ML-r2SCAN+rVV10 gives Sb(0001) on Al-ended Ti2AlC(0001) (211 MAX structure) (remark: this method failed a lab check) a work of separation of 0.81 J m⁻².

ML-r2SCAN+rVV10 gives V(110) on a Ta3N5(011) (pseudobrookite structure) substrate (remark: this method failed a lab check) a work of separation of 3.40 J m⁻².

ML-r2SCAN+rVV10 gives Au(111) on a BaSO4(100) (baryte structure) substrate (remark: this method failed a lab check) a work of separation of 0.40 J m⁻².

ML-r2SCAN+rVV10 gives Cu(111) on a VN(110) (rock salt structure) substrate (remark: this method failed a lab check) a work of separation of 2.84 J m⁻².

ML-r2SCAN+rVV10 predicts that In(101) on a GeO2(110) (rutile structure) substrate (remark: this method failed a lab check) has a work of separation of 1.02 J m⁻².

ML-r2SCAN+rVV10 gives Ru(0001) on a B-ended ZrB2(0001) (aluminium diboride structure) substrate (remark: this method failed a lab check) a work of separation of 5.66 J m⁻².

ML-r2SCAN+rVV10 gives Sb(0001) on a LiNbO3(11−20) (lithium niobate structure) substrate (remark: this method failed a lab check) a work of separation of 0.31 J m⁻².

ML-r2SCAN+rVV10 gives Bi(0001) on a NaTaO3(120) (orthorhombic perovskite structure) substrate (remark: this method failed a lab check) a work of separation of 0.23 J m⁻².

ML-r2SCAN+rVV10 gives Ta(110) on Sn-ended Zr2SnC(0001) (211 MAX structure) (remark: this method failed a lab check) a work of separation of 3.55 J m⁻².

ML-r2SCAN+rVV10 gives Pt(111) on B2O3(01−11) (trigonal boria structure) (remark: this method failed a lab check) a work of separation of 0.41 J m⁻².

ML-r2SCAN+rVV10 predicts that Pt(001) on a Ta-ended Ta2AlC(0001) (211 MAX structure) substrate (remark: this method failed a lab check) has a work of separation of 6.39 J m⁻².

ML-r2SCAN+rVV10 gives TiN(001) on an Al2O3(11−20) (corundum structure) substrate (remark: this method failed a lab check) a work of separation of 1.14 J m⁻².

ML-r2SCAN+rVV10 gives NiAl(110) on a Ta3N5(110) (pseudobrookite structure) substrate (remark: this method failed a lab check) a work of separation of 1.50 J m⁻².

ML-r2SCAN+rVV10 gives W(110) on a MoB2(10−14) (rhombohedral MoB2 structure) substrate (remark: this method failed a lab check) a work of separation of 4.76 J m⁻².

ML-r2SCAN+rVV10 predicts that Ag(001) on Sb2O3(100) (valentinite structure) (remark: this method failed a lab check) has a work of separation of 0.38 J m⁻².

ML-r2SCAN+rVV10 gives Ag(111) on a NaTaO3(001) (orthorhombic perovskite structure) substrate (remark: this method failed a lab check) a work of separation of 0.59 J m⁻².